At the ML-r2SCAN meta-GGA level, Si0.97Al0.03OxNy glass (N/(N+O) = 0.2) (remark: a learned potential made the glass) shows an estimated Eg (with band tails) of 4.0 eV.